Surrogate-model predictions

According to estimated r2SCAN+rVV10, MgV2O6 (001) grown on AgCl (110) has a W_sep of 0.4 J/m2.

At the estimated r2SCAN+rVV10 level, hexagonal Si3N4 (0001) grown on cubic C (111) shows a W_sep of 5.1 J/m2.

According to estimated r2SCAN+rVV10, Zr2Ni (211) grown on bcc W (110) has a W_sep of 5 J/m2.

At the estimated r2SCAN+rVV10 level, Im-3m W(110) on Pm-3m KTaO3(110) (remark: this method failed a lab check: work of separation) shows a W_sep of 1.8 J/m2.

At the estimated r2SCAN+rVV10 level, Cmcm NbB(010) on I4/m Ti4O5(100) shows a W_sep of 3.1 J/m2.

At the estimated r2SCAN+rVV10 level, TaB2 (0001) grown on BaBr2 (001) (remark: this method failed a lab check: work of separation) shows a W_sep of 0.8 J/m2.

According to estimated r2SCAN+rVV10, Fm-3m Ir(111) on Pbam Y4C5(010) has a W_sep of 4 J/m2.

At the estimated r2SCAN+rVV10 level, MoSi2 (110) grown on ε-GaSe (0001) (remark: this method failed a lab check: work of separation) shows a W_sep of 0.5 J/m2.